{"compound": "VZrO5", "space_group": "P2/c, monoclinic", "method": "ML-r2SCAN+U", "lead of parallel spins over the best other order [meV per magnetic atom]": -4}